## a-HfSiO4–CoPt interface
ML-r2SCAN results
remark: a learned potential made the glass
work of separation with slabs frozen at the interface geometry: 0.94 J/m²

## TiO2(101) (anatase type) covered by Pt(111)
ML-r2SCAN+rVV10 with HSE06 band edges results
n-type barrier height: 0.58 eV

## orthorhombic MgSn2O5(110) slab [Cmcm, No. 63]
ML-r2SCAN results
ionization potential (IP): 6.91 eV

## amorphous germanium-silicon-tellurium-selenium (5 at.% Ge, 9 at.% Si, 34 at.% Te and 52 at.% Se)
ML-r2SCAN+rVV10 results
remark: a learned potential made the glass
Young's modulus: 15.1 GPa

## ML SnS supported on Ga(010)
ML-r2SCAN+rVV10 results
unrelaxed interfacial cleavage energy: 0.96 J/m²

## monoclinic BaSnSb2S6 [C2/c, No. 15]
ML-HSE06 results
estimated Eg: 1.83 eV

## monoclinic Cs2RbKF4 [P2/m, No. 10]
ML-r2SCAN results
effective mass of electrons: 0.48 m_0

## KSi2S4O2 [P1]
ML-PBEsol+U results
total (electronic + ionic) dielectric constant: 5.98

## YPt3 on O-terminated diamond(111)
ML-r2SCAN with HSE06 band edges results
remark: this method failed a lab check
n-type barrier height: 4.31 eV

## wolframite-type MgWO4(010) covered by Zn(0001)
ML-r2SCAN+rVV10 results
remark: this method failed a lab check
work of separation W_sep: 0.44 J/m²

## Tb2Si2O7 [P3221]
ML-TASK results
remark: 4f levels left out
estimated Eg: 7.07 eV

## Al31O2Sb15As16 [P1]
ML-HSEsol results
E_f: -0.44 eV per atom

## P-3m1 SnS2(0001) on P63/mmc TlInS2(0001)
ML-r2SCAN+rVV10 with HSE06 band edges results
valence-band edge of the film above that of the substrate: -2.11 eV

## rhombohedral SiRhNi4Zn2 [R-3m, No. 166]
ML-r2SCAN results
shear modulus G: 59 GPa

## tetragonal Co7Ni2Al [P4/mmm, No. 123]
ML-r2SCAN results
E_f: -0.07 eV per atom

## LiTaCoAsO6 [I41/a]
ML-r2SCAN results
effective mass of electrons: 2.38 m_0

## WSi2(101) grown on Ba3In2O6(001)
ML-r2SCAN+rVV10 results
remark: this method failed a lab check
work of separation W_sep: 1.32 J/m²

## orthorhombic Ti2MnN2 [Immm, No. 71]
ML-r2SCAN results
compression modulus: 204 GPa

## orthorhombic V3O6(AsO4) [Pmna, No. 53], calculated at 300 K
ML-r2SCAN results
phonon thermal conductivity of the isotopically pure crystal: 4.0 W m-1 K-1

## C16H20CuN14 [P-1], O on N's site
ML-r2SCAN with HSE06 band edges results
remark: further charges may be stable
(0/+1) level relative to the valence band maximum: 2.17 eV

## F-43m BAs(110) on P-4m2 InGaAs2(100) [zincblende (110)]
ML-r2SCAN+rVV10 with HSE06 band edges results
valence-band edge of the film above that of the substrate: 0.18 eV

## monoclinic Hg2La2B2TeO10 [P21/c, No. 14]
ML-r2SCAN results
high-frequency relative permittivity: 4.11

## junction between In0.875Al0.125As0.25P0.75 and In0.8125Ga0.1875As0.25P0.75, (001) orientation, at the in-plane lattice constant of InP
ML-HSE06 + SOC results
remark: this method failed a lab check
valence-band edge of the first layer above that of the second layer: -0.08 eV

## a-ZrO2–AlCu interface
ML-r2SCAN results
remark: a learned potential made the glass
work of separation with slabs frozen at the interface geometry: 1.86 J/m²